Estimates for ideal, clean interfaces

[surrogate r2SCAN+rVV10] BaZnO2 (10-10) with a RuB2 (001) overlayer (remark: this method failed a lab check: work of separation): work of separation (WoS) = 2.07 J m-2